compound & space group & system & method & remark & result \\
\hline
Rb2WOCl5 & I4mm & - & ML-r²SCAN+U+rVV10 & - & electron effective mass 4.8 m_e \\
In₀.₁₈₇₅Ga₀.₈₁₂₅As₀.₆₈₇₅Sb₀.₃₁₂₅/cadmium sulfide heterojunction (substrate: CdSe(001)) & - & - & ML-HSE06 + spin-orbit coupling & this method failed a lab check & conduction band discontinuity ΔEc (positive if higher in the second layer) 0.03 eV \\
YMn₃(BO₃)₄ & R3, #146 & for T = 300 K & ML-r²SCAN+rVV10 & - & isotope-pure lattice thermal conductivity (LTC) 4.2 W/(m K) \\
Co₆AlGe(100) surface & P4/mmm, #123 & - & ML-RPBE & - & energy of nitrogen adsorption with the revised Perdew–Burke–Ernzerhof (RPBE) functional -0.46 eV \\
HfO2 & Fm-3m & W on Hf's site & ML-HSE06 & further charges may be stable & trap level Et − Ev (+/0) 3.29 eV \\
C2/m NbAs2(20-1) on P63/mmc GaSe(0001) & - & - & ML-r²SCAN+rVV10 with HSE06 band edges & this method failed a lab check & n-type Schottky barrier height 1.19 eV \\
Be₆SiC₄ & R3m, #160 & - & ML-r²SCAN & - & ε_elec from r2SCAN 7.26 \\
GaAlSi₂As₂ & P3m1, #156 & - & ML-r²SCAN+rVV10 & - & electron effective mass 0.36 m_e \\
GaP3O9 & P-6c2 & (11-20) surface & ML-r²SCAN+U & - & ionisation energy 8.24 eV \\
zircon-type TbVO₄(112) surface & - & - & an ML model of the study of adsorption in HSE06+D4 (starting from r²SCAN's structures) & - & HSE06-D4 adsorption energy of NH₃ -1.31 eV \\
germanium–amorphous AlO₁.₂₉N₀.₁₄ interface & - & - & ML-r²SCAN with hybrid band edges & a learned potential made the glass; this method failed a lab check & conduction band discontinuity (barrier for electrons) 2.56 eV \\
Ba₃C & P6₃/mcm, #193 & neutral Ba vacancy defect (VBa), Ba-rich chemical potentials & ML-r²SCAN+rVV10 & - & formation energy 1.08 eV \\
YFeIrGe₂ & I4mm, #107 & - & ML-r²SCAN & - & plasma frequency 2.73 eV \\
cobalt (0001) on an Al-ended lithium aluminate (101) substrate & - & - & ML-r²SCAN+rVV10 with HSE06 band edges & - & n-type Schottky barrier height 3.22 eV \\
ScCu2Ga on O-terminated diamond(110) & - & - & ML-r²SCAN with HSE06 band edges & this method failed a lab check & n-type Schottky barrier height 3.92 eV \\
LaMoO₄Cl(001) surface & P2₁/c, #14 & - & ML-r²SCAN & - & surface energy σ 0.35 J m-2 \\
hexagonal BaAg₅ (112̄1)/fcc copper (100), lattice match 4 & - & - & ML-r²SCAN+rVV10 & this method failed a lab check & interfacial work of separation 2.14 J m-2 \\
Na₆MnSe₄(213̄0) surface & P6₃mc, #186 & from the bulk band edges & ML-HSE06 & - & ionisation energy 3.98 eV \\
Hg2SnSe4 & I-42m & (101) surface, from the bulk band edges & ML-r²SCAN+rVV10 & - & ionisation energy 5.90 eV \\
tetragonal niobium arsenide (103)/orthorhombic TaVO₅ (100) & - & - & ML-r²SCAN+rVV10 with HSE06 band edges & this method failed a lab check & n-type Schottky barrier height 0.06 eV \\
tetragonal KGa₃ (110)/cubic carbon (111) & - & - & ML-r²SCAN+rVV10 & this method failed a lab check & interfacial work of separation 3.33 J m-2 \\
Mg₄Sn₇Bi₂SbAs₂ & P2₁/m, #11 & - & ML-r²SCAN+rVV10 & - & predicted E_gap 0.00 eV \\
bilayer NbTe4I & - & - & ML-r²SCAN+rVV10 & this method failed a lab check & work of adhesion 0.284 J m-2 \\
MoSeS(101̄0) surface & P6₃mc, #186 & - & ML-r²SCAN+rVV10 & - & ionisation energy 5.23 eV \\